Summary
B2ZnS4
ML-estimated formation enthalpy: -0.71 eV/atom

Summary
HfWTaLiZrC5
ML-estimated polycrystalline Young's modulus: 376 GPa

Summary
F12 Mg1 Sb2
ML-estimated formation enthalpy: -2.70 eV/atom

Summary
Ag0.98O0.02
ML-estimated C12: 85 GPa